Estimates, from a fitted model

For each compound: ML-estimated energy gap [eV]; ML-estimated bulk modulus K [gigapascals]; ML-estimated rigidity modulus [GPa]; ML-estimated thermal conductivity k [W/m·K]; ML-estimated volume per atom [Å³ per atom]
GdOBr0.9I0.1 5.15, 47.1, 27.9, 2.31, 21
Ba0.5Sr0.5Be2N2 (I4/mcm) 2.64, 99, 61, 3.76, 12.7
Ge4Lu2O11 5.00, 153, 70, 5.5, 11.6
FeNiO8W3 1.24, 177, 68, 4.56, 10.9
Cu0.04Li2.96SbS4 (I-42m) 2.46, 32.8, 13.8, 3.42, 21
Ba9Fe2Ge6S23 1.94, 43.3, 18.8, 0.95, 26
Ir0.603Cl0.067S2 1.68, 89, 58, 7.8, 17.7
Rb0.88K0.12NaS (Pnma) 3.24, 24.4, 13.1, 1.12, 28